ML-DFT-HSE06 predicts that IrNb3(AsO4)6 [R3, No. 146] has an electronic dielectric constant of 3.6.
ML-HSE06, on the structure from r2SCAN gives Gd3CuO6 [P-1] an electronic contribution to the relative permittivity at the HSE06 level of 4.8.
ML-DFT-r2SCAN predicts that InTl2P3 [Cc, No. 9] has an electronic dielectric constant of 15.
ML-r2SCAN and r2SCAN+rVV10 predicts that Tl2HgSnTe4 [I-42m, No. 121] has an electronic dielectric constant of 13.